Estimates, from a fitted model

For each compound: ML-estimated energy gap [eV]; ML-estimated melting point [K]; ML-estimated formation enthalpy [eV/atom]
Cs3NaSn3S8 = 2.8 935 -1.00
NaIn₀.₃Fe₀.₇I₄O₁₂ = 2.6 761 -0.74
Ga₀.₇Sb₁.₃Te₀.₃ = 0.49 859 -0.22
Sn₂SbS₁.₈₉Se₀.₁₁I₃ = 1.6 673 -0.40
MnFe₃CoO₆ = 1.4 1654 -1.68
LuBa₂SbS₅ = 2.3 1496 -1.80
Cu₁.₈₂Ag₀.₁₈ZnSnSe₄ = 1.0 1095 -0.48
Dy₀.₀₂Y₀.₉₈VO₄ = 3.8 2081 -3.20